formula	theory	n-type SBH [eV]
Pb(111)–LaScO3(010) interface	ML-r²SCAN+rVV10 with HSE06 band edges	2.66